Learned estimates of DFT results for real and hypothetical materials (not simulated directly)

With ML-r2SCAN with HSE06 band edges, we obtain for a Ba-on-Na antisite (BaNa) in NaBaAsS4 (Cmcm) (remark: further charges may be stable) a (+1/0) CTL above the VBM of 2.19 eV.
Calculations on a vacancy on the O sublattice (VO) in PbSrO3 (R-3) with ML-r2SCAN with HSE06 band edges (remark: further charges may be stable) yield a (+1/0) CTL above the VBM of 1.97 eV.
Calculations on a Sb-on-In antisite (SbIn) in GaIn2AlSb4 (R3m) with ML-r2SCAN+rVV10 with HSE06 band edges (remark: further charges may be stable) yield a (+1/0) CTL above the VBM of 0.53 eV.
With ML-r2SCAN with HSE06 band edges, we obtain for Al on Zn's site in ZnRh2O4 (Fd-3m) (remark: further charges may be stable) a (+1/0) CTL above the VBM of 2.72 eV.